Properties predicted by machine learning (not first-principles results)

CaNb2O6(100)/Si(110); ML-r2SCAN+rVV10 with HSE06 band edges; VBO (CaNb2O6 − Si): -2.21 eV
monoclinic Na2SiS3 [P2_1/c], (001) surface plane; ML-r²SCAN; surface formation energy: 0.26 J m-2
RaLa2Rh2O7 [P2], O vacancy; ML-r2SCAN with HSE06 band edges (remark: further charges may be stable); transition level ε(+/0) measured from the VBM: 0.83 eV
orthorhombic TlBa6Cs2F15 [Cmcm]; ML-r2SCAN+rVV10; compression modulus: 44.5 GPa
Si0.9Ge0.1O2/4H-SiC stack; ML-r2SCAN with hybrid band edges (remark: a learned potential made the glass; this method failed a lab check); electron tunneling barrier: 2.59 eV
cubic MoBa3O6 [Fm-3m]; ML-r²SCAN; r2SCAN-calculated ε_inf: 4.46
CdSe/Hg0.6875Zn0.0625Cd0.25Te heterojunction, (001) orientation, at the in-plane lattice constant of InAs; ML-HSE06 with spin–orbit coupling (remark: this method failed a lab check); VBO (CdSe − Hg0.6875Zn0.0625Cd0.25Te): -1.23 eV
Ge/AlAsP (6.25% P) heterojunction, (110) orientation, at the in-plane lattice constant of AlP; ML-HSE06 with spin–orbit coupling (remark: this method failed a lab check); CBO (AlAs0.9375P0.0625 − Ge): -0.24 eV
a-Sc-Ta-Hf-O (cation ratio Sc:Ta:Hf = 39:32:29); ML-r2SCAN+rVV10 (remark: a learned potential made the glass); gravimetric density: 7.12 g cm⁻³
H6C8I2BrN5 [R3m], (01-11) surface, from the bulk band edges; ML-r²SCAN; ionization energy: 6.07 eV
orthorhombic RhTi5Ta2S14 [Cmmm]; ML-r2SCAN+rVV10; compression modulus: 72 GPa
amorphous Al41Zn39Si13Sr7 oxide; ML-r2SCAN+rVV10 (remark: a learned potential made the glass); elastic modulus (E): 98 GPa